{"compound": "junction between β-Al₀.₅Ga₁.₅O₃ and β-Al₁.₅In₀.₅O₃, (010) orientation, at the in-plane lattice constant of β-In₀.₂₅Ga₁.₇₅O₃", "method": "an ML model of a dielectric-dependent hybrid + SOC", "remark": "this method failed a lab check", "valence band offset (β-Al₀.₅Ga₁.₅O₃ relative to β-Al₁.₅In₀.₅O₃) [eV]": 0.34}
{"compound": "junction between β-Al₁.₂₅In₀.₅Ga₀.₂₅O₃ and β-Al₁.₅In₀.₅O₃, (2̄01) orientation, at the in-plane lattice constant of β-Al₁.₂₅In₀.₅Ga₀.₂₅O₃", "method": "an ML model of a dielectric-dependent hybrid + SOC", "remark": "this method failed a lab check", "valence band offset (β-Al₁.₂₅In₀.₅Ga₀.₂₅O₃ relative to β-Al₁.₅In₀.₅O₃) [eV]": 0.16}
{"compound": "junction between PbTiO₃ and PbZr₀.₂₅Ti₀.₇₅O₃, (001) orientation, at the in-plane lattice constant of LaAl₀.₅Ga₀.₅O₃", "method": "an ML model of a dielectric-dependent hybrid + SOC", "remark": "this method failed a lab check", "valence band offset (PbTiO₃ relative to PbZr₀.₂₅Ti₀.₇₅O₃) [eV]": 0.07}
{"compound": "junction between β-AlIn₀.₅Ga₀.₅O₃ and β-Al₁.₂₅In₀.₂₅Ga₀.₅O₃, (010) orientation, at the in-plane lattice constant of β-Al₁.₅Ga₀.₅O₃", "method": "an ML model of a dielectric-dependent hybrid + SOC", "remark": "this method failed a lab check", "valence band offset (β-AlIn₀.₅Ga₀.₅O₃ relative to β-Al₁.₂₅In₀.₂₅Ga₀.₅O₃) [eV]": 0.17}
{"compound": "junction between BaHf₀.₇₅Ti₀.₂₅O₃ and SrHfO₃, (001) orientation, at the in-plane lattice constant of Ba₀.₅Ca₀.₅ZrO₃", "method": "an ML model of a dielectric-dependent hybrid + SOC", "remark": "this method failed a lab check", "valence band offset (BaHf₀.₇₅Ti₀.₂₅O₃ relative to SrHfO₃) [eV]": 0.36}
{"compound": "β-Al1.25In0.25Ga0.5O3/β-Al0.25Ga1.75O3 on β-Al1.25Ga0.75O3(001)", "method": "an ML model of a dielectric-dependent hybrid + SOC", "remark": "this method failed a lab check", "valence band offset (β-Al₁.₂₅In₀.₂₅Ga₀.₅O₃ relative to β-Al₀.₂₅Ga₁.₇₅O₃) [eV]": -0.16}
{"compound": "junction between β-Al₀.₇₅In₀.₅Ga₀.₇₅O₃ and β-In₀.₂₅Ga₁.₇₅O₃, (001) orientation, at the in-plane lattice constant of β-Al₀.₅Ga₁.₅O₃", "method": "an ML model of a dielectric-dependent hybrid + SOC", "remark": "this method failed a lab check", "valence band offset (β-Al₀.₇₅In₀.₅Ga₀.₇₅O₃ relative to β-In₀.₂₅Ga₁.₇₅O₃) [eV]": 0.11}
{"compound": "junction between Ba₀.₅Sr₀.₅TiO₃ and YAlO₃, (001) orientation, at the in-plane lattice constant of SrTiO₃", "method": "an ML model of a dielectric-dependent hybrid + SOC", "remark": "this method failed a lab check", "valence band offset (Ba₀.₅Sr₀.₅TiO₃ relative to YAlO₃) [eV]": 0.55}